# ML estimates for materials that may not exist

When neutral V(Gd) in SrGd2O4 (C2/m) (at the Gd-rich extreme) is calculated with ML-r2SCAN+rVV10, the ΔEf is 12.6 eV.